Task: estimate the ML-r2SCAN with HSE06 band edges result for the Ir vacancy in Rb4Nb2MoIrS12 (Cm) (defect formation energy minimized over growth conditions) (remark: further charges may be stable).
Answer: formation energy with Fermi level in mid gap 1.4 eV

Task: estimate the ML-r2SCAN result for TaV2SnMo8 (P-1).
Answer: bulk modulus 234 GPa

Task: estimate the ML-r2SCAN+rVV10 result for SrPaCl4 (C2/c).
Answer: electron effective mass 4 electron masses

Task: estimate the ML-HSE06, on the structure from r2SCAN+U result for Gd2HfO5 (Cmcm).
Answer: electronic permittivity 3.5

Q: What does ML-r2SCAN give for AuSe2O6 (C2/c)?
A: The predicted band gap is 0.9 eV.

Q: What does ML-r2SCAN give for ZnNi3Bi8O16 (Cmcm) (temperature: 300)?
A: The mean lattice thermal conductivity with one isotope of each element at 300 K by the Boltzmann equation in r2SCAN is 1.7 W/(m K).

Task: estimate the ML-r2SCAN result for Lu2InAuO6 (P-1).
Answer: hole mass 2.1 m_e

Task: estimate the ML-r2SCAN result for Sr2ZnGa3 (Cm).
Answer: predicted band gap 0.0 eV

Q: What does ML-r2SCAN+rVV10 with HSE06 band edges give for Tl(0001) on AlPO4(10−12) (berlinite structure)?
A: The electron barrier is 2.0 eV.

Q: What does ML-r2SCAN with HSE06's shift give for amorphous aluminum tantalum hafnium oxide (Al0.46Ta0.36Hf0.18O1.95) (remark: a learned potential made the glass; this method failed a lab check)?
A: The predicted Tauc gap is 4.9 eV.

Q: What does ML-r2SCAN+rVV10 give for a (10-17)-oriented CaBe2Te2 surface (R-3m)?
A: The surface energy is 0.4 J/m².

Q: What does ML-r2SCAN+rVV10 give for an Ir4Si5 (001)/TiO2 (112) (I41/amd) junction (remark: this method failed a lab check)?
A: The work of separation is 1.7 J/m².

Q: What does ML-r2SCAN give for Nb4V2AgBi (Cmcm)?
A: The formation energy is 0.0 eV per atom.

Task: estimate the ML-r2SCAN+rVV10 result for amorphous La53Mg31Hf16 oxide (remark: a learned potential made the glass).
Answer: formation energy -3.5 eV/atom

Q: What does ML-r2SCAN+U give for a (112)-oriented DyVO3 surface (P21/m) (remark: 4f levels left out)?
A: The ionization energy is 4.3 eV.

Task: estimate the ML-r2SCAN result for a Sr/ZnSe (110) stack.
Answer: interface energy -4.1 J/m²